Surrogate-model predictions

monoclinic HfO2, one La atom in place of a host Hf atom with one N atom in an interstitial position as its nearest neighbour; estimated HSE06 (remark: shallow levels aren't counted); thermodynamic -2/-4 level above the valence band: 3.92 eV